Learned estimates of DFT results for possibly hypothetical materials (not simulated directly):

When amorphous Si88Ti6Y6 oxide is calculated with ML-r2SCAN (remark: a learned potential made the glass), the formation energy is -2.98 eV per atom.
When Sc0.63Ge0.3Mg0.07O1.615 glass is calculated with ML-r2SCAN (remark: a learned potential made the glass), the formation energy is -3.05 eV per atom.
When Al0.47Y0.34La0.12Si0.07O1.535 glass is calculated with ML-r2SCAN (remark: a learned potential made the glass), the formation energy is -3.42 eV per atom.
When GeLaOxNy glass (Ge:La = 79:21, O:N = 86:14) is calculated with ML-r2SCAN (remark: a learned potential made the glass), the formation energy is -2.17 eV per atom.
We ran ML-r2SCAN on Si0.75La0.17Al0.08O1.875 glass (remark: a learned potential made the glass) and found that its formation energy is -3.07 eV per atom.
When amorphous Si44Y36Mg20 oxide is calculated with ML-r2SCAN (remark: a learned potential made the glass), the formation energy is -3.27 eV per atom.
When AlSiOxNy glass (Al:Si = 67:33, O:N = 82:18) is calculated with ML-r2SCAN (remark: a learned potential made the glass), the formation energy is -2.66 eV per atom.
When Ga0.14As0.04Te0.82 glass is calculated with ML-r2SCAN+D3 (remark: a learned potential made the glass), the formation energy is -0.02 eV per atom.
We ran ML-r2SCAN+D3 on Sb0.69Se0.31 glass (remark: a learned potential made the glass) and found that its formation energy is -0.06 eV per atom.
We ran ML-r2SCAN+D3 on Si0.08As0.25Sb0.11Te0.49Se0.07 glass (remark: a learned potential made the glass) and found that its formation energy is 0.04 eV per atom.
We ran ML-r2SCAN on Si0.54Sc0.28Al0.14Ta0.04O1.81 glass (remark: a learned potential made the glass) and found that its formation energy is -3.14 eV per atom.
We ran ML-r2SCAN on amorphous Mg71Si29 oxide (remark: a learned potential made the glass) and found that its formation energy is -2.90 eV per atom.
When Mg0.6Ti0.34Si0.06O1.4 glass is calculated with ML-r2SCAN (remark: a learned potential made the glass), the formation energy is -2.95 eV per atom.
When amorphous Ge30Si19S30Te21 is calculated with ML-r2SCAN+D3 (remark: a learned potential made the glass), the formation energy is -0.16 eV per atom.
When SiMgOxNy glass (Si:Mg = 58:42, O:N = 90:10) is calculated with ML-r2SCAN (remark: a learned potential made the glass), the formation energy is -2.71 eV per atom.
When Ga0.07Si0.18Se0.75 glass is calculated with ML-r2SCAN+D3 (remark: a learned potential made the glass), the formation energy is -0.28 eV per atom.
We ran ML-r2SCAN on Al0.46Si0.4La0.14O1.7 glass (remark: a learned potential made the glass) and found that its formation energy is -3.13 eV per atom.
We ran ML-r2SCAN+D3 on amorphous As38P25Si9Te28 (remark: a learned potential made the glass) and found that its formation energy is 0.07 eV per atom.
When amorphous Sr48Al43Si9 oxide is calculated with ML-r2SCAN (remark: a learned potential made the glass), the formation energy is -3.17 eV per atom.
We ran ML-r2SCAN+D3 on Ge0.1Sb0.04Se0.09S0.77 glass (remark: a learned potential made the glass) and found that its formation energy is -0.04 eV per atom.
When Ge0.05As0.45Se0.4S0.1 glass is calculated with ML-r2SCAN+D3 (remark: a learned potential made the glass), the formation energy is -0.03 eV per atom.
When TaSiScOxNy glass (Ta:Si:Sc = 51:35:14, O:N = 93:7) is calculated with ML-r2SCAN (remark: a learned potential made the glass), the formation energy is -2.88 eV per atom.
We ran ML-r2SCAN+D3 on Si0.21Sb0.13Se0.66 glass (remark: a learned potential made the glass) and found that its formation energy is -0.32 eV per atom.
When Si0.36As0.23S0.41 glass is calculated with ML-r2SCAN+D3 (remark: a learned potential made the glass), the formation energy is -0.32 eV per atom.
We ran ML-r2SCAN on SiLaAlOxNy glass (Si:La:Al = 44:33:23, O:N = 86:14) (remark: a learned potential made the glass) and found that its formation energy is -2.98 eV per atom.
When amorphous Si38Al38Sr24 oxynitride with 15% N is calculated with ML-r2SCAN (remark: a learned potential made the glass), the formation energy is -2.81 eV per atom.
We ran ML-r2SCAN+D3 on Ge0.57Si0.12As0.25Se0.06 glass (remark: a learned potential made the glass) and found that its formation energy is -0.07 eV per atom.
We ran ML-r2SCAN on SiScLaOxNy glass (Si:Sc:La = 56:28:16, O:N = 90:10) (remark: a learned potential made the glass) and found that its formation energy is -3.07 eV per atom.
When Ga0.11Ge0.11As0.16S0.62 glass is calculated with ML-r2SCAN+D3 (remark: a learned potential made the glass), the formation energy is -0.29 eV per atom.
When Al0.56Si0.37Sc0.07O1.685 glass is calculated with ML-r2SCAN (remark: a learned potential made the glass), the formation energy is -3.08 eV per atom.
When As0.17Se0.83 glass is calculated with ML-r2SCAN+D3 (remark: a learned potential made the glass), the formation energy is 0.05 eV per atom.
When amorphous Ga35Se65 is calculated with ML-r2SCAN+D3 (remark: a learned potential made the glass), the formation energy is -0.52 eV per atom.